Learned estimates of DFT results (not first-principles results)

ML-HSE06 + SOC gives the SiGe (46.875% Ge)–Ge heterointerface, (110) orientation, at the in-plane lattice constant of GaAs (remark: this method failed a lab check) a conduction band offset ΔE_c (positive if lower in the first layer) of 0.16 eV.
ML-HSE06 hybrid DFT predicts that N on O's site in C16H6O8Pb2 in C2/m (remark: further charges may be stable) has a (-/0) acceptor level above the valence band of 1.48 eV.